Calculated results with some random noise added

| Formula | Case | Functional | Result |
|---|---|---|---|
| hexagonal lanthanum sesquioxide | Pt interstitial migration, neutral | approximate HSE06 | energy barrier for migration within the (0 0 1) plane 1.29 eV |
| α-quartz germanium(IV) oxide | K interstitial migration, +1 charge state | approximate r²SCAN | migration energy along [0 0 1] 0.22 eV |